Approximate values from a learned model for materials that may not exist (not first-principles results):

- PbAsO3F (P-1): ML-r2SCAN estimated bandgap 3.94 eV
- CrPS<sub>4</sub> (P-1), for T = 300 K: ML-r2SCAN+rVV10 monoisotopic lattice thermal conductivity 6.2 W m-1 K-1